Please note that all values here are machine-learned estimates of the indicated method's results, not actual calculations or measurements. Some random noise has been added.

Modelling TiSi-ended Mn5Si3-type Ti5Si3(0001) coated with Cu(111), with 6.3e14 Cl atoms per square centimetre at the boundary (remark: not checked against measurements) with ML-r2SCAN, one finds that the relaxed separation work is 0.3 J/m2.
We report the ML-r2SCAN+rVV10 work of separation (relaxed, with the impurity staying on whichever surface gives the lower energy) for Sb(0001) in contact with TaN-ended ε-TaN-type TaN(11-21) across an interface containing Mn at an areal density of 13.6 nm^-2 (remark: this method has passed no lab check, and failed one on pairs that react) as 3.1 J/m².
Method: ML-r2SCAN; property: interfacial work of separation; structure: the interface between Ir(111) and Ta2O5(111) (B-type pentoxide structure) containing 4.0 atoms/nm² of Cl (remark: not checked against measurements); value: 0.0 J/m².
Result for Ir(111) on TiO2(101) (rutile structure) with an amount of C equivalent to 0.13 ML trapped beneath the film (remark: not checked against measurements), ML-r2SCAN level, relaxed work of separation (impurity left on the energetically preferred surface): 0.6 J/m².
Property: interfacial work of separation; system: Pt(111) on antifluorite-type Li2O(111) with 2/3 ML of B trapped beneath the film (remark: not checked against measurements); ML-r2SCAN value: 1.7 J/m².
The ML-r2SCAN work of separation (relaxed, with the impurity staying on whichever surface gives the lower energy) for a layer of NiAl(110) on a substrate of MgF2(110) (rutile structure) with 6.3 atoms of N per square nanometre sandwiched between them (remark: not checked against measurements) is 0.9 J/m2.
For Au(111) on FeSi-type CoSi(110) with 3.7e14 atoms/cm² of Cl where the two meet (remark: not checked against measurements), we find the ML-r2SCAN film-substrate work of separation (including relaxation, with the impurity remaining on the surface where it is more stable) to be 0.49 J/m2.
Entry for a film of CoAl(110) on Ta-ended TaN(10-11) (tungsten carbide structure) with an amount of C equivalent to 0.62 ML at the interface (remark: this method has passed no lab check, and failed one on pairs that react): ML-r2SCAN+rVV10 work of separation = about 3.8 J/m2.
For an interface holding B at a coverage of 0.17 ML between W(110) and NaF(001) (rock salt structure) (remark: not checked against measurements), the ML-r2SCAN relaxed work of adhesion is about 0.53 J/m².
According to ML-r2SCAN, the relaxed separation energy per unit area for the Ni(111)-on-scheelite-type SrMoO4(001) interface carrying 8.6e14 atoms/cm² of C (remark: not checked against measurements) equals 0.4 J/m2.
In the case of Ta(110) on molybdenum disilicide-type WSi2(101) with 5.6 atoms of O per square nanometre where the two meet (remark: this method has passed no lab check, and failed one on pairs that react), the relaxed work of adhesion from ML-r2SCAN+rVV10 is about 1.9 J/m².
For rutile-type RuO2(110) covered first with 2.6 P atoms per square nanometre and then with Pd(111) (remark: not checked against measurements), the interfacial work of separation expected from ML-r2SCAN is about 1.3 J/m².
The work of separation (relaxed separated slabs minus the joined interface, per unit area, with the impurity on its preferred side) that ML-r2SCAN+rVV10 assigns to the Nb(110)/ζ-Fe2N-type Mo2C(111) boundary decorated with Mg at a coverage of 1/3 ML (remark: this method has passed no lab check, and failed one on pairs that react) is about 3.42 J/m2.
